Learned estimates of DFT results for materials that may not exist (not first-principles results):

Ge4CN3 (space group I4/mmm), (103) surface
functional: ML-RPBE
RPBE-calculated oxygen adsorption energy ΔE_O*: 0.37 eV

BaPt$_{5}$Ge$_{2}$ (103) surface (space group Immm, #71)
functional: an ML model of the study of adsorption in HSE06+D4 (starting from r2SCAN's structures)
ΔE$_{ads}$ of N (HSE06-D4): 0.62 eV

NaGeAs2RhO9 (space group P1), (10-2) surface
functional: ML-r2SCAN
DFT-r2SCAN OH adsorption energy: 0.02 eV

La$_{2}$Rh$_{3}$As$_{3}$ (001) surface (space group Immm, #71)
functional: an ML model of the study of adsorption in HSE06+D4 (starting from r2SCAN's structures)
OH adsorption energy (HSE06+D4): -1.69 eV

Zr4C3Pt (space group Cmmm), (201) surface
functional: ML-r2SCAN
DFT-r2SCAN NH$_{3}$ adsorption energy: -1.09 eV

CuMgMo$_{2}$N$_{3}$ (01$\bar{1}$1) surface (space group P$\bar{3}$m1, #164)
functional: an ML model of the study of adsorption in HSE06 (starting from r2SCAN+rVV10's structures)
HSE06 adsorption energy of S: -1.96 eV

Rb$_{2}$LaAcSe$_{4}$ (10$\bar{1}$) surface (space group P2/m, #10)
functional: an ML model of the study of adsorption in HSE06 (starting from r2SCAN's structures)
H$_{2}$O adsorption energy (HSE06): -0.63 eV

MgNb14Ru5 (space group P-4m2), (112) surface
functional: an ML model of the study of adsorption in HSE06 (starting from r2SCAN's structures)
CO adsorption energy (HSE06): -2.88 eV

CsPrPdSe$_{3}$ (100) surface (space group C2/m, #12)
functional: an ML model of the study of adsorption in HSE06 (starting from r2SCAN+rVV10's structures)
HSE06 adsorption energy of O: 1.94 eV

TbN2Co4 (space group I4/mmm), (110) surface
functional: ML-RPBE
RPBE-calculated oxygen adsorption energy ΔE_O*: -0.73 eV

HfMg$_{2}$VSn$_{3}$O$_{12}$ (30$\bar{1}$) surface (space group C2/m, #12)
functional: an ML model of the study of adsorption in HSE06 (starting from r2SCAN's structures)
HSE06 adsorption energy of H: -0.93 eV

Ga5O8 (space group F-43m), (100) surface
functional: ML-RPBE
DFT-RPBE CH$_{3}$ adsorption energy: -0.22 eV

Ca$_{3}$Pt$_{2}$Ge$_{4}$ (20$\bar{1}$) surface (space group C2/m, #12)
functional: ML-RPBE
RPBE-calculated hydrogen adsorption energy ΔE_H*: -0.12 eV

Fe5Au6Ga (space group Immm), (100) surface
functional: an ML model of the study of adsorption in HSE06 (starting from r2SCAN's structures)
HSE06 adsorption energy of H: -0.32 eV

Y4Pt2GeAs (space group Pm), (201) surface
functional: ML-RPBE
RPBE-calculated sulfur adsorption energy ΔE_S*: -2.36 eV

RhZr$_{2}$N$_{3}$ (011) surface (space group Immm, #71)
functional: ML-r2SCAN
energy of fluorine adsorption with the regularized-restored SCAN (r²SCAN) functional: -1.61 eV

Cr$_{2}$TeIrS$_{3}$ (10$\bar{1}$8) surface (space group P6$_{3}$/mmc, #194)
functional: ML-r2SCAN
DFT-r2SCAN H$_{2}$O adsorption energy: -0.86 eV

ZrCoSn (11$\bar{2}$2) surface (space group P$\bar{6}$2m, #189)
functional: an ML model of the study of adsorption in HSE06 (starting from r2SCAN+rVV10's structures)
CO adsorption energy (HSE06): -2.34 eV

V$_{4}$FeIr$_{5}$ (112) surface (space group P4/mmm, #123)
functional: ML-RPBE
RPBE-calculated chlorine adsorption energy ΔE_Cl*: -1.67 eV

Nb2GaN (space group P63/mmc), (10-10) surface
functional: ML-r2SCAN
energy of hydrogen adsorption with the regularized-restored SCAN (r²SCAN) functional: -0.46 eV

PtIn (001) surface (space group P4/mmm, #123)
functional: ML-r2SCAN
energy of hydrogen adsorption with the regularized-restored SCAN (r²SCAN) functional: -0.35 eV

CaMo$_{2}$P$_{2}$ (001) surface (space group I4/mmm, #139)
functional: ML-r2SCAN
energy of hydrogen adsorption with the regularized-restored SCAN (r²SCAN) functional: -0.20 eV

HfCu$_{2}$Ta (110) surface (space group Fm$\bar{3}$m, #225)
functional: ML-RPBE
RPBE-calculated oxygen adsorption energy ΔE_O*: -2.47 eV

V2MoIr (space group Fm-3m), (110) surface
functional: ML-RPBE
RPBE-calculated nitrogen adsorption energy ΔE_N*: -1.73 eV

LuNiP (101) surface (space group Pnma, #62)
functional: ML-RPBE
RPBE-calculated chlorine adsorption energy ΔE_Cl*: -2.49 eV

Ta$_{3}$Se$_{4}$ (120) surface (space group C2/m, #12)
functional: ML-RPBE
RPBE-calculated carbon adsorption energy ΔE_C*: 3.04 eV

KGaTe$_{2}$ (110) surface (space group I$\bar{4}$2d, #122)
functional: ML-RPBE
RPBE-calculated hydrogen adsorption energy ΔE_H*: 0.82 eV

Pt$_{5}$AlP (101) surface (space group P4/mmm, #123)
functional: ML-r2SCAN
DFT-r2SCAN CO adsorption energy: -1.82 eV

CaCu5 (space group P6/mmm), (0001) surface
functional: an ML model of the study of adsorption in HSE06+D4 (starting from r2SCAN's structures)
H$_{2}$O adsorption energy (HSE06+D4): -0.78 eV

BaTi(BO$_{3}$)$_{2}$ (10$\bar{1}$4) surface (space group R$\bar{3}$, #148)
functional: an ML model of the study of adsorption in HSE06+D4 (starting from r2SCAN's structures)
ΔE$_{ads}$ of H (HSE06-D4): 0.11 eV

Y$_{2}$Ni$_{3}$Ge (010) surface (space group Pmc2$_{1}$, #26)
functional: ML-RPBE
RPBE-calculated nitrogen adsorption energy ΔE_N*: -1.01 eV

BaPtAu (space group P-6m2), (0001) surface
functional: an ML model of the study of adsorption in HSE06+D4 (starting from r2SCAN's structures)
ΔE$_{ads}$ of H (HSE06-D4): -0.49 eV